Surrogate-model predictions

Within ML-estimated r2SCAN+rVV10, Ca(111) on B-ended AlB2(0001) (aluminium diboride structure) (remark: this method has passed no lab check, and failed one on pairs that react) is found to have a reversible work per unit area to separate the interface into two free surfaces of 3.09 J/m^2.